Approximate values from a learned model for known or invented materials (not calculations)

Calculations on Re2AlSi3 [Pbcn] with ML-r2SCAN yield a shear modulus μ of 153 GPa.